Surrogate-model predictions

Formula	Functional	Remark	Work of separation [J m⁻²]
Li(110) on top of V3B2(100)	ML-estimated r²SCAN+rVV10	-	2.5
InP(110) on top of LaNbO4(010)	ML-estimated r²SCAN+rVV10	-	0.4
TaSb2(001) on top of rhombohedral LaAlO3(01-12)	ML-estimated r²SCAN+rVV10	this method failed a lab check: work of separation	2
Pb2O3(10-1) on top of KH(100)	ML-estimated r²SCAN+rVV10	-	0.7